compound & functional & remark & elastic modulus (E) [GPa] \\
\hline
Y$_{2}$O$_{3}$-Ta$_{2}$O$_{5}$ glass (molar ratio 84:16) & ML-r²SCAN+rVV10 & a learned potential made the glass & 113 \\
Ta$_{2}$O$_{5}$-HfO$_{2}$-TiO$_{2}$-Bi$_{2}$O$_{3}$ glass (molar ratio 24.1:33.1:29:13.8) & ML-r²SCAN+rVV10 & a learned potential made the glass & 97 \\
Si$_{0.72}$Sr$_{0.15}$Al$_{0.13}$O$_{1.19}$N$_{0.4}$ glass & ML-r²SCAN+rVV10 & a learned potential made the glass & 99 \\
amorphous Pb36Sn29Zr26Al9 oxide & ML-r²SCAN+rVV10 & a learned potential made the glass & 69 \\
Te$_{38}$Ge$_{37}$Se$_{25}$ glass & ML-r²SCAN+rVV10 & a learned potential made the glass & 21.7 \\
amorphous Mg36Si34Al28B2 oxide & ML-r²SCAN+rVV10 & a learned potential made the glass & 104 \\
Fe$_{65}$P$_{20}$Ni$_{8}$Sc$_{7}$ glass & ML-r²SCAN & a learned potential made the glass; the modulus is about 15% above a fully relaxed glass's & 136 \\
amorphous Hf84Y16 oxynitride with 6% N & ML-r²SCAN+rVV10 & a learned potential made the glass & 147 \\
HfO$_{2}$-ZrO$_{2}$-Al$_{2}$O$_{3}$-Ta$_{2}$O$_{5}$ glass (molar ratio 52.2:36.7:6.1:5) & ML-r²SCAN+rVV10 & a learned potential made the glass & 141 \\
ZrO$_{2}$-La$_{2}$O$_{3}$ glass (molar ratio 71.8:28.2) & ML-r²SCAN+rVV10 & a learned potential made the glass & 107 \\
amorphous Sb56Ge15Te29 & ML-r²SCAN+rVV10 & a learned potential made the glass & 29.2 \\
amorphous Si61C34Sr5 oxynitride with 38% N & ML-r²SCAN+rVV10 & a learned potential made the glass & 98 \\